Surrogate-model predictions

When interstitial Co next to interstitial Na in diamond cubic Si [Fd-3m] is calculated with estimated HSE (remark: shallow levels aren't counted), the transition level below conduction band (+1/0) is 0.12 eV.
We ran ML-r²SCAN on vacancy-mediated La diffusion on the Ni sublattice in fluorite-type NiSi2 [Fm-3m] and found that its migration barrier is 3.71 eV.
We ran estimated HSE on the I-Cu pair (IO–CuY) in cubic Y2O3 [Ia-3] and found that its binding energy (positive if they attract) (between neutral defects) is 5.58 eV.
When F_{i} migration in bixbyite Sc2O3 [Ia-3] (-1 charge state) is calculated with ML-r²SCAN, the migration barrier is 1.68 eV.